The ML-estimated thermal expansion coefficient of Ag2Fe5Ge3S13 is close to 13.2 ppm/°C.
In YAlSb, ML-estimated coefficient of linear thermal expansion is 14.0 10⁻⁶ K⁻¹.
> what's the room-temperature ML-estimated coefficient of linear thermal expansion of Gd3GaS6?
7.4 10⁻⁶/K